Machine-learning estimates for real and hypothetical materials

[ML-r2SCAN] Zr3Sr on amorphous HfO2 with 4.5 O/nm² between them (remark: a learned potential made the glass; this method failed a lab check): effective gate work function φm,eff = 3.29 eV
[ML-r2SCAN] a-SiO2 with a MgIr overlayer (remark: a learned potential made the glass; this method failed a lab check): effective gate work function φm,eff = 3.38 eV